{"compound": "tetragonal Mg4Ba2SbSi3", "space_group": "P-4m2", "method": "ML-r2SCAN", "abs. cross section per particle volume (small sphere in water, 400–700 nm) [μm²/μm³]": 10}
{"compound": "tetragonal PtZrMg", "space_group": "P4/nmm", "method": "ML-r2SCAN", "abs. cross section per particle volume (small sphere in water, 400–700 nm) [μm²/μm³]": 17}
{"compound": "tetragonal Ge2MgYSe4", "space_group": "P-42m", "method": "ML-r2SCAN", "abs. cross section per particle volume (small sphere in water, 400–700 nm) [μm²/μm³]": 10}
{"compound": "monoclinic GaCu4P", "space_group": "P2/c", "method": "ML-r2SCAN", "abs. cross section per particle volume (small sphere in water, 400–700 nm) [μm²/μm³]": 16}
{"compound": "hexagonal GeAl", "space_group": "P-6m2", "method": "ML-r2SCAN", "abs. cross section per particle volume (small sphere in water, 400–700 nm) [μm²/μm³]": 9}
{"compound": "monoclinic CuRhHf2", "space_group": "C2/m", "method": "ML-r2SCAN", "abs. cross section per particle volume (small sphere in water, 400–700 nm) [μm²/μm³]": 17}
{"compound": "ScLaGa2", "space_group": "I4/mmm", "method": "ML-r2SCAN", "abs. cross section per particle volume (small sphere in water, 400–700 nm) [μm²/μm³]": 15}
{"compound": "orthorhombic Mg8LiBaGe4", "space_group": "Amm2", "method": "ML-r2SCAN", "abs. cross section per particle volume (small sphere in water, 400–700 nm) [μm²/μm³]": 10}